# Neural-network predictions for possibly hypothetical materials (not simulated directly)

Nb₅Ge₃ (101) (I4/mcm) contact on SrMg₂As₂ (0001) (P3̄m1) by ML-r²SCAN+rVV10 with HSE06 band edges (remark: this method failed a lab check) → Schottky barrier height for electrons 0.5 eV
Ni₃Se₂ (011̄2) (R32) contact on SiC (110) (F4̄3m) by ML-r²SCAN+rVV10 with HSE06 band edges (remark: this method failed a lab check) → Schottky barrier height for electrons 0.6 eV